Approximate values from a learned model for materials that may not exist

ML-r2SCAN meta-GGA predicts that Hf2Fe7 in Fmmm has an abs. cross section per particle volume (small sphere in water, 700–1350 nm) of 4.26 μm²/μm³. ML-r2SCAN meta-GGA predicts that Ca2SiNiGe3Au3 in P-4m2 has an abs. cross section per particle volume (small sphere in water, 700–1350 nm) of 6.15 μm²/μm³. ML-r2SCAN meta-GGA gives HfFe5Mo6 in Immm an abs. cross section per particle volume (small sphere in water, 700–1350 nm) of 3.42 μm²/μm³. ML-r2SCAN meta-GGA predicts that Ca3Pt2Al7 in Cmmm has an abs. cross section per particle volume (small sphere in water, 700–1350 nm) of 4.71 μm²/μm³. ML-r2SCAN meta-GGA predicts that Pt7Ag10AlY5 in P4/mmm has an abs. cross section per particle volume (small sphere in water, 700–1350 nm) of 4.91 μm²/μm³. ML-r2SCAN meta-GGA predicts that CoY4SeS2 in P2/m has an abs. cross section per particle volume (small sphere in water, 700–1350 nm) of 10.3 μm²/μm³. ML-r2SCAN meta-GGA predicts that In3Pt12Hf in P4/mmm has an abs. cross section per particle volume (small sphere in water, 700–1350 nm) of 3.50 μm²/μm³. ML-r2SCAN meta-GGA predicts that LaRh4In8 in Pma2 has an abs. cross section per particle volume (small sphere in water, 700–1350 nm) of 5.80 μm²/μm³. ML-r2SCAN meta-GGA gives Y6Re2Rh in Immm an abs. cross section per particle volume (small sphere in water, 700–1350 nm) of 4.79 μm²/μm³. ML-r2SCAN meta-GGA predicts that TaNi4Cu3 in P4/mmm has an abs. cross section per particle volume (small sphere in water, 700–1350 nm) of 3.21 μm²/μm³. ML-r2SCAN meta-GGA gives Ba2Li3Si in Pmm2 an abs. cross section per particle volume (small sphere in water, 700–1350 nm) of 8.60 μm²/μm³. ML-r2SCAN meta-GGA gives InMn2Ge2 in P4/mbm an abs. cross section per particle volume (small sphere in water, 700–1350 nm) of 3.76 μm²/μm³. ML-r2SCAN meta-GGA gives AlGa2MgBa in I-4m2 an abs. cross section per particle volume (small sphere in water, 700–1350 nm) of 5.51 μm²/μm³. ML-r2SCAN meta-GGA predicts that TiRe2 in P63/mmc has an abs. cross section per particle volume (small sphere in water, 700–1350 nm) of 3.07 μm²/μm³. ML-r2SCAN meta-GGA predicts that Rh14Pd7HgFe21 in Cc has an abs. cross section per particle volume (small sphere in water, 700–1350 nm) of 4.56 μm²/μm³. ML-r2SCAN meta-GGA gives Pb6Ni9VHf2Sr4 in P-42m an abs. cross section per particle volume (small sphere in water, 700–1350 nm) of 6.08 μm²/μm³.